{"compound": "Ag2Zr(PO4)2", "space_group": "P-3", "method": "ML-r2SCAN meta-GGA", "formation energy per atom [eV atom⁻¹]": -2.25}
{"compound": "amorphous Hf–Si–Sc–Al–O (13.8 at.% Hf, 9.5 at.% Si, 6 at.% Sc, 6 at.% Al and 64.7 at.% O)", "method": "ML-r2SCAN+rVV10", "remark": "a learned potential made the glass", "formation energy [eV atom⁻¹]": -3.44}
{"compound": "Ta4Rh5As5 (tantalum rhodium arsenide)", "space_group": "I-4", "system": "vacancy on the As sublattice", "method": "ML-HSE06 hybrid DFT", "remark": "further charges may be stable", "(0/−) level relative to the valence band maximum [eV]": 1.08}
{"compound": "Dy3LuO6", "space_group": "Ia-3", "method": "ML-rev-vdW-DF2", "formation energy per atom [eV atom⁻¹]": -3.77}